# Estimates from a network trained on simulations for possibly hypothetical materials (not first-principles results)

With ML-DFT (r2SCAN), we obtain for Mg in Pt at 550 K a segregation free energy at grain boundaries (ΔF_seg) of 0.02 eV.
Calculations on the Ga0.5In0.5P/In0.1875Al0.8125As0.8125Sb0.1875 heterojunction, strained to In0.9625Ga0.0375P (110) with ML-HSE06+SOC (remark: this method failed a lab check) yield a valence band offset Ev(In0.5Ga0.5P) − Ev(In0.1875Al0.8125As0.8125Sb0.1875) of -0.15 eV.
With ML-r2SCAN+U, we obtain for monoclinic Rb3Ag2CoF9 [C2/m, no. 12] (remark: without LO-TO splitting) a highest phonon wavenumber at q = 0 (without LO–TO splitting) of 489 cm^-1.
Calculations on cubic CdSe (110) covered by B2 TiRe (100), lattice match 3 with ML-r2SCAN+rVV10 with HSE06 band edges (remark: this method failed a lab check) yield an n-type SBH of -0.20 eV.
With ML-r2SCAN with HSE06 band edges, we obtain for bismuth on the titanium site (Bi_Ti) in monoclinic bismuth titanate (at the defect's most favorable μ limit) (remark: further charges may be stable) a formation energy with the Fermi level at midgap of 1.02 eV.
With ML-r2SCAN+rVV10 with HSE06 band edges, we obtain for tetragonal HfO2 (001) covered by tetragonal Ti5Si4 (100) (remark: this method failed a lab check) an n-type SBH of 1.58 eV.
Calculations on the hexagonal Si3N4 (10-10)/orthorhombic Ba3P4 (010) heterointerface with ML-r2SCAN+rVV10 with HSE06 band edges yield a valence band offset Ev(Si3N4) − Ev(Ba3P4) of -2.05 eV.
Calculations on tetragonal Ba2InF7 [P4/mbm, no. 127] with ML-DFT (r2SCAN) yield an electronic part of the relative permittivity at the r²SCAN level of 2.38.
Calculations on a chlorine atom occupying a selenium lattice site (Cl_Se) in orthorhombic PdGeSe [Pca21, no. 29] with ML-hybrid DFT (HSE06) (remark: further charges may be stable) yield a (0/-) defect level above the top of the valence band of 0.57 eV.
With ML-DFT (r2SCAN), we obtain for monoclinic MgAlTaO5 [C2/c, no. 15] an electron effective mass of 1.36 m_e.
Calculations on amorphous Fe71Co19Zr10 with ML-DFT (r2SCAN) (remark: a learned potential made the glass) yield a formation energy per atom of 0.05 eV atom⁻¹.
Calculations on orthorhombic Cd6Cu3BiB2S12 [Immm, no. 71] (300 K) with ML-DFT (r2SCAN) yield an isotopically pure κph of 0.85 W/mK.
With ML-DFT (r2SCAN), we obtain for KMgInS3 [Cmcm] a rigidity modulus of 17.0 GPa.
With ML-r2SCAN+U, we obtain for ZnMnV4O12 [P1] an estimated band gap of 1.55 eV.
Calculations on Li2HfSi [P63/mmc] with ML-DFT (r2SCAN) yield an estimated band gap of 0.00 eV.
Calculations on amorphous Co26Fe23Ni19B32 with ML-DFT (r2SCAN) (remark: a learned potential made the glass) yield a formation energy per atom of -0.05 eV atom⁻¹.